Crystal & Symmetry & System & Method & Remark & Result \\
\hline
P6/mmm TaB2(0001) on Aea2 Si2CN4(100) & - & - & ML-r2SCAN+rVV10 with HSE06 band edges & this method failed a lab check & n-type barrier height 2.92 eV \\
InPtO3 & P-31m & - & ML-r2SCAN & - & shear modulus G 53 GPa \\
Re3Al in contact with a-Al2O3 & - & - & ML-r2SCAN & a learned potential made the glass; this method failed a lab check & effective gate work function φm,eff 3.94 eV \\
CaV4O9 & P4/n & calcium vacancy hopping, ion charge: 2, path: the easiest & ML-r2SCAN+U on a learned potential's paths & - & migration energy barrier 4.44 eV \\
Rb2Tl9Cl11 & C2221 & - & ML-r2SCAN+rVV10 & - & effective mass of electrons 0.71 m_e \\
MgWO4 & P2/c & (011) surface, from the bulk band edges & ML-HSE06 & - & VBM depth below vacuum 7.40 eV \\
Dy3Sb5O12 & I-43m & point defect Ni_Sb & an ML model of the study of a defect (r2SCAN, against HSE06's band edges) & further charges may be stable & ΔHf of the defect at EF = E_VBM + Eg/2 in its most favorable growth limit 1.56 eV \\
ordered CuAlTe0.5Se1.5 & C2 & point defect H_i & ML-r2SCAN with HSE06 band edges & further charges may be stable & transition level ε(0/-1) measured from the VBM 0.88 eV \\